## Co7 Y1 in Fm-3m
ML-LDA results
bulk modulus: 186 GPa

## interface between Pd(001) and WB(110) (α-MoB type)
ML-r²SCAN+rVV10 results
remark: this method failed a lab check
work of separation W_sep: 4.09 J/m^2

## Bi1 Ir1 O8 Y2 in Cmmm, T = 300 K
ML-r²SCAN results
isotope-pure lattice thermal conductivity (LTC): 13.9 W m-1 K-1

## lead sulphide in Cmcm, F_i
an ML model of the study of a defect (r²SCAN+rVV10, against HSE06's band edges) results
remark: further charges may be stable
ΔEf of the defect at midgap under optimal growth conditions for its formation: 0.83 eV

## Mn3 N4 Ta1 in P1
ML-HSE06 results
estimated VBM–CBM gap: 0.79 eV

## Ga7 Li1 Sr2 in C222
ML-r²SCAN results
elastic shear modulus: 36.3 GPa

## Ca2HgSe3 in Cc, (100) surface
ML-r²SCAN results
specific surface energy: 0.35 J/m^2

## Ag6 F12 Ge1 in R-3
ML-r²SCAN results
remark: without LO-TO splitting
maximum zone-center phonon frequency (no LO-TO splitting): 596 cm-1

## SrAu2C2 in P-4
ML-evGW0 results
estimated VBM–CBM gap: 0.94 eV

## ordered Mg0.5Zn0.5Se0.5Te0.5 in P3m1
ML-r²SCAN results
static dielectric constant κ: 8.6

## monoclinic ZnSiO3(010) with a C15 ZrW2(100) overlayer
ML-r²SCAN+rVV10 results
remark: this method failed a lab check
work of separation W_sep: 2.70 J/m^2

## Ca3 Ni4 O32 S8 Zn1 in C2/m
ML-r²SCAN+U results
conduction-band effective mass: 32 m₀

## Ag3 Cr1 O8 V2 in C2/c
ML-r²SCAN+U results
remark: without LO-TO splitting
maximum zone-center phonon frequency (no LO-TO splitting): 883 cm-1

## KNa(BH4)2 in R-3m
ML-r²SCAN results
effective mass (holes): 3.5 m₀

## amorphous Zr63Al20Mg11Y6 oxynitride with 12% N
ML-r²SCAN with HSE06's shift results
remark: a learned potential made the glass; this method failed a lab check
estimated optical gap E_opt from Tauc extrapolation: 4.12 eV

## YLa deposited on HfO2
ML-r²SCAN results
remark: a learned potential made the glass; this method failed a lab check
effective workfunction Φ_eff: 3.30 eV

## Ga4 Mg1 Zr1(110) slab in F-43m
ML-r²SCAN results
WF: 4.17 eV

## double-layer ZrTe
ML-r²SCAN+rVV10 results
remark: this method failed a lab check
ideal work of separation: 0.493 J/m^2

## cubic BaSnO3(110) with an α-V2C(110) overlayer
ML-r²SCAN+rVV10 results
remark: this method failed a lab check
work of separation W_sep: 3.94 J/m^2

## Au1 Ga2 Te4 in P-42m
ML-r²SCAN+rVV10 results
enthalpy of formation: -0.22 eV per atom

## Bi1 Fe1 Pr1(100) slab in F-43m
ML-r²SCAN results
specific surface energy: 0.67 J/m^2

## 1L-WSi2N4 contacted by Td-MoTe2
ML-r²SCAN+rVV10 with HSE06 band edges results
remark: this method failed a lab check
n-type Schottky barrier: 1.68 eV

## Cl4 F1 Ho1 Te1 in C2/m
ML-r²SCAN results
conduction-band effective mass: 0.87 m₀

## cubic YIr2(100)/rock-salt NaI(100) Schottky contact
ML-r²SCAN+rVV10 with HSE06 band edges results
remark: this method failed a lab check
n-type Schottky barrier: 1.47 eV